# Properties predicted by machine learning for real and hypothetical materials

We ran ML-r²SCAN+rVV10 on a-Si14Sb52Te34 (at.%) (remark: a learned potential made the glass) and found that its mass density is 5.54 g/cm³.

When a-B2O3–La2O3–TiO2–SiO2 (61.9 mol% B2O3, 15 mol% La2O3, 12.4 mol% TiO2, 10.6 mol% SiO2) is calculated with ML-r²SCAN+rVV10 (remark: a learned potential made the glass), the mass density is 3.24 g/cm³.

When a-Zn0.54Si0.26Y0.13Ti0.07O0.67N0.48 is calculated with ML-r²SCAN+rVV10 (remark: a learned potential made the glass), the mass density is 4.59 g/cm³.

When amorphous Si90B10 oxynitride with 79% N is calculated with ML-r²SCAN+rVV10 (remark: a learned potential made the glass), the mass density is 2.88 g/cm³.

We ran ML-r2SCAN on amorphous Fe72B21Nb7 (remark: a learned potential made the glass) and found that its mass density is 7.46 g/cm³.

We ran ML-r²SCAN+rVV10 on amorphous As3Te83S14 (remark: a learned potential made the glass) and found that its mass density is 5.38 g/cm³.

When amorphous Mo76Bi13Al11 oxide is calculated with ML-r²SCAN+rVV10 (remark: a learned potential made the glass), the mass density is 5.04 g/cm³.

When Fe84Nb2P14 amorphous alloy (at.%) is calculated with ML-r2SCAN (remark: a learned potential made the glass), the mass density is 7.32 g/cm³.

When amorphous Pb53Te25Bi22 oxide is calculated with ML-r²SCAN+rVV10 (remark: a learned potential made the glass), the mass density is 7.60 g/cm³.

We ran ML-r²SCAN+rVV10 on amorphous Ge11Te73S16 (remark: a learned potential made the glass) and found that its mass density is 5.14 g/cm³.

We ran ML-r²SCAN+rVV10 on amorphous Co69La28Al3 oxynitride with 59% N (remark: a learned potential made the glass) and found that its mass density is 5.89 g/cm³.

When a-As10Te51S39 (at.%) is calculated with ML-r²SCAN+rVV10 (remark: a learned potential made the glass), the mass density is 4.52 g/cm³.

When amorphous Zr29Cu49Mo22 is calculated with ML-r2SCAN (remark: a learned potential made the glass), the mass density is 8.22 g/cm³.

We ran ML-r²SCAN+rVV10 on a-ZrO2–HfO2–La2O3–SiO2 (55.7 mol% ZrO2, 38.1 mol% HfO2, 3.1 mol% La2O3, 3.1 mol% SiO2) (remark: a learned potential made the glass) and found that its mass density is 6.93 g/cm³.

When amorphous Zn27Ga52Se21 is calculated with ML-r²SCAN+rVV10 (remark: a learned potential made the glass), the mass density is 5.42 g/cm³.

We ran ML-r2SCAN on W78Si7B15 amorphous alloy (at.%) (remark: a learned potential made the glass) and found that its mass density is 16.62 g/cm³.

We ran ML-r²SCAN+rVV10 on a-Ge40As40Se20 (remark: a learned potential made the glass) and found that its mass density is 4.91 g/cm³.

We ran ML-r²SCAN+rVV10 on amorphous Ge13Se54As33 (remark: a learned potential made the glass) and found that its mass density is 4.33 g/cm³.

When a-B2O3–TiO2–Al2O3 (47.3 mol% B2O3, 45 mol% TiO2, 7.8 mol% Al2O3) is calculated with ML-r²SCAN+rVV10 (remark: a learned potential made the glass), the mass density is 2.61 g/cm³.

When a-Si0.6Al0.24La0.16O1.31N0.33 is calculated with ML-r²SCAN+rVV10 (remark: a learned potential made the glass), the mass density is 3.43 g/cm³.

We ran ML-r²SCAN+rVV10 on a-Ga44Se56 (at.%) (remark: a learned potential made the glass) and found that its mass density is 4.83 g/cm³.

When a-Ag16Se57S27 (at.%) is calculated with ML-r²SCAN+rVV10 (remark: a learned potential made the glass), the mass density is 4.62 g/cm³.

When a-B0.43Si0.41Al0.16O1.44N0.18 is calculated with ML-r²SCAN+rVV10 (remark: a learned potential made the glass), the mass density is 2.18 g/cm³.

When a-Ga21Ge21Si35Te23 (at.%) is calculated with ML-r²SCAN+rVV10 (remark: a learned potential made the glass), the mass density is 4.63 g/cm³.

We ran ML-r²SCAN+rVV10 on a-TeO2–GeO2–TiO2–Al2O3 (50.8 mol% TeO2, 25.9 mol% GeO2, 19.7 mol% TiO2, 3.6 mol% Al2O3) (remark: a learned potential made the glass) and found that its mass density is 4.78 g/cm³.

When a-Ge31As40Se29 (at.%) is calculated with ML-r²SCAN+rVV10 (remark: a learned potential made the glass), the mass density is 4.75 g/cm³.

When a-La30Sb4Te59S7 (at.%) is calculated with ML-r²SCAN+rVV10 (remark: a learned potential made the glass), the mass density is 5.86 g/cm³.

We ran ML-r²SCAN+rVV10 on a-La2O3–Lu2O3–ZrO2 (31.7 mol% La2O3, 27 mol% Lu2O3, 41.3 mol% ZrO2) (remark: a learned potential made the glass) and found that its mass density is 6.96 g/cm³.

When a-Sb23Te19Se27S31 (at.%) is calculated with ML-r²SCAN+rVV10 (remark: a learned potential made the glass), the mass density is 4.63 g/cm³.

We ran ML-r²SCAN+rVV10 on a-Y2O3–P2O5–GeO2–Ta2O5 (43.2 mol% Y2O3, 28.8 mol% P2O5, 19.8 mol% GeO2, 8.1 mol% Ta2O5) (remark: a learned potential made the glass) and found that its mass density is 4.61 g/cm³.

We ran ML-r²SCAN+rVV10 on a-Al0.47Zr0.26Hf0.22Y0.05O1.16N0.39 (remark: a learned potential made the glass) and found that its mass density is 5.64 g/cm³.

We ran ML-r²SCAN+rVV10 on a-Si0.62Al0.22B0.16O1.68N0.09 (remark: a learned potential made the glass) and found that its mass density is 2.29 g/cm³.